junction between Si and Ga0.75Al0.25As on In0.375Ga0.625As(001) by ML-HSE06 + SOC (remark: this method failed a lab check) -> conduction band offset Ec(Al0.25Ga0.75As) − Ec(Si) 0.69 eV
junction between AlSb0.25P0.75 and Ga0.3125Al0.6875As on GaAs(001) by ML-HSE06 + SOC (remark: this method failed a lab check) -> conduction band offset Ec(Al0.6875Ga0.3125As) − Ec(AlP0.75Sb0.25) 0.41 eV
junction between GaSb0.875As0.125 and Zn0.8125Cd0.0625Mg0.125Se on GaSb(001) by ML-HSE06 + SOC (remark: this method failed a lab check) -> conduction band offset Ec(Zn0.8125Cd0.0625Mg0.125Se) − Ec(GaAs0.125Sb0.875) -0.07 eV
junction between In0.5Ga0.5As0.9375Sb0.0625 and In0.4375Al0.375Ga0.1875As on Zn0.875Cd0.125Se(001) by ML-HSE06 + SOC (remark: this method failed a lab check) -> conduction band offset Ec(In0.4375Al0.375Ga0.1875As) − Ec(In0.5Ga0.5As0.9375Sb0.0625) 0.39 eV